These calculated values have been blurred a little, so none is exact

A complex of a S atom occupying an O site and a Ga atom at an interstitial site in β-Ga2O3 was studied in approximate HSE06 (remark: S_O–Ga_i(+3) may not be converged), where its transition level for +3/+1 relative to the VBM equals 3.84 eV.
Hf substituting for Si paired with interstitial Na in α-quartz SiO2 (space group P3221) was studied in approximate HSE06, where its binding energy (positive if they attract) (Fermi level at the valence band's top) equals -0.03 eV.
Within approximate HSE06, C on the Si site next to C at a Si site in 3C-SiC is found to have a complex binding energy, C_Si(0) + C_Si(0) + 2 h⁺ → C_Si–C_Si(+2) of 0.2 eV.
A Zr atom occupying a Hf site beside La substituting for Hf in monoclinic HfO2 was studied in approximate HSE06, where its thermodynamic +1/0 level above the valence band equals 0.01 eV.